Estimated by a model fitted to DFT

the Cu(111) (Fm-3m)/YSi2(103) (I4_1/amd) interface was studied in ML-r2SCAN+rVV10, where its interfacial work of separation equals 2.39 J m-2.